GaAs₁₋ₓSbₓ (x = 0.5)/InₓAl₁₋ₓAs (x = 0.25) heterostructure (substrate: InP(110)) by ML-HSE06+SOC (remark: this method failed a lab check) → VBO (GaAs₀.₅Sb₀.₅ relative to In₀.₂₅Al₀.₇₅As) 0.73 eV
vanadium pentoxide in No. 9, nickel replacing vanadium (Ni_V), in the growth that favours it most by ML-r2SCAN with HSE06 band edges (remark: further charges may be stable) → ΔHf (EF = E_VBM + Eg/2) 3.15 eV
C-doped Ni at 900 K by ML-r2SCAN → GB segregation free energy -0.79 eV
ZnAg2BiTeAu in P31m, (11-20) surface by ML-RPBE → ΔE_N (RPBE) 1.95 eV
Mg₂ZnSeS₂ in No. 36, fluorine replacing sulfur (F_S), in the growth that favours it most by ML-r2SCAN with HSE06 band edges (remark: further charges may be stable) → ΔHf (EF = E_VBM + Eg/2) 1.01 eV
Li₆Ti₂O₇ (lithium titanium oxide) in No. 2, (112) surface plane, from the bulk band edges by ML-r2SCAN → ionization potential 5.72 eV
Zr₆Si₃Ni₃Sb₈ in No. 220 by ML-optB88-vdW → estimated bandgap 0.00 eV
monolayer InSe/TiN(110) by ML-r2SCAN+rVV10 → unrelaxed interfacial cleavage energy 2.42 J m-2
amorphous Te-Ge-As (33 at.% Ge and 31 at.% As, balance Te) by ML-r2SCAN with HSE06's shift (remark: a learned potential made the glass; this method failed a lab check) → estimated Tauc band gap 0.53 eV
CaRh2O4 in Pm by ML-r2SCAN+U → enthalpy of formation -1.64 eV/atom
PbSi₂O₆ in No. 150 by ML-r2SCAN → shear modulus G 87 GPa
Si(100) with a NbPtSi overlayer by ML-r2SCAN → interfacial energy γ 1.13 J m-2